At the ML-r2SCAN+rVV10 level, ordered KBr0.2Cl0.8 (I4/m) shows a m_h* (DOS) of 7 m0.
At the ML-r²SCAN level, BaCuMgF7 (P21/c) shows a m_h* (DOS) of 20 m0.